Surrogate-model predictions

{"formula": "cubic V(110)/orthorhombic Pd3Te2(110) junction", "xc": "ML-r2SCAN+rVV10", "interface separation energy [J/m^2]": 3.9}
{"formula": "trigonal PdTe2(0001)/tetragonal InBi(102) junction", "xc": "ML-r2SCAN+rVV10", "interface separation energy [J/m^2]": 0.5}
{"formula": "cubic Cu3VS4(110)/orthorhombic LaFeO3(100) junction", "xc": "ML-r2SCAN+rVV10", "interface separation energy [J/m^2]": 1}
{"formula": "Ni(001) coating on polar orthorhombic hafnia-type HfO2(100)", "xc": "ML-r2SCAN+rVV10", "remark": "this method failed a lab check: a work of adhesion's change between two substrates", "work of interfacial separation per unit area [J/m^2]": 1.8}
{"formula": "cubic TmMg(100)/monoclinic Y2MoO6(010) junction", "xc": "ML-r2SCAN+rVV10", "remark": "this method failed a lab check: work of separation", "interface separation energy [J/m^2]": 3.4}
{"formula": "hexagonal Re(0001)/cubic LaRh2(110) junction", "xc": "ML-r2SCAN+rVV10", "interface separation energy [J/m^2]": 3.7}
{"formula": "trigonal NiTe2(0001)/trigonal BaMg2P2(0001) junction", "xc": "ML-r2SCAN+rVV10", "remark": "this method failed a lab check: work of separation", "interface separation energy [J/m^2]": 0.6}
{"formula": "cubic LaRh2(111)/orthorhombic BaPdS2(110) junction", "xc": "ML-r2SCAN+rVV10", "remark": "this method failed a lab check: work of separation", "interface separation energy [J/m^2]": 1.7}